| Compound | Space group | System | Theory | 100 × τ_4ph⁻¹/τ_total⁻¹ for heat-carrying modes |
|---|---|---|---|---|
| Ag2TiInS4 | I-4 | at 300 K | ML-r2SCAN meta-GGA | 26.0 |
| orthorhombic Pr2GeO4Te | Pbcm | at 300 K | ML-r2SCAN meta-GGA | 5.8 |
| orthorhombic Zn2SnTe3 | Cmc2_1 | at 300 K | ML-r2SCAN+rVV10 | 14.1 |
| ClF5 | Cmc21 | at 300 K | ML-r2SCAN meta-GGA | 28.0 |
| monoclinic SrAuO2 | C2/m | at 300 K | ML-r2SCAN meta-GGA | 7.8 |
| tetragonal MgSiN2 | I-42d | at 300 K | ML-r2SCAN meta-GGA | 2.05 |
| tetragonal LaScO2Te | I4mm | at 300 K | ML-r2SCAN meta-GGA | 10.7 |
| hexagonal AgAlS2 | P6_3/mmc | at 300 K | ML-r2SCAN meta-GGA | 18.9 |
| Li3Al3Hg9PbS16 | P-1 | at 300 K | ML-r2SCAN meta-GGA | 26.7 |
| ZnFeS2 | P-4m2 | at 300 K | ML-r2SCAN+rVV10 | 20.9 |
| K2SrP4O12 | I-4 | at 300 K | ML-r2SCAN meta-GGA | 16.7 |
| monoclinic Ba2ScTaO6 | P2_1/c | at 300 K | ML-r2SCAN meta-GGA | 10.7 |
| tetragonal NdPO4 | I4_1/a | at 300 K | ML-r2SCAN meta-GGA | 4.21 |
| trigonal Ca3Ag2Zn2P4 | P-3m1 | at 300 K | ML-r2SCAN meta-GGA | 10.4 |
| monoclinic Cu3Bi2As9Se4 | Cc | at 300 K | ML-r2SCAN+rVV10 | 13.3 |
| rhombohedral Rb2LiAg3F12 | R-3 | at 300 K | ML-r2SCAN meta-GGA | 20.5 |
| tetragonal Ni(VO)2(PO4)2·4H2O | I4/m | at 300 K | ML-r2SCAN+U | 21.8 |
| monoclinic Al8Cr3WN16 | Pc | at 300 K | ML-r2SCAN meta-GGA | 1.97 |
| orthorhombic CsHoCdSe3 | Cmcm | at 300 K | ML-r2SCAN+rVV10 | 14.4 |
| LiAlSb4S8 | F-43m | at 300 K | ML-r2SCAN meta-GGA | 11.3 |
| triclinic NaLuNi3P2W7O27 | P1 | at 300 K | ML-r2SCAN meta-GGA | 9.1 |
| trigonal VLiF6 | P312 | at 300 K | ML-r2SCAN meta-GGA | 24.0 |
| rhombohedral CdNiGePt2O8 | R-3m | at 300 K | ML-r2SCAN+U | 4.54 |
| orthorhombic SnZnS2 | Pmn2_1 | at 300 K | ML-r2SCAN meta-GGA | 13.2 |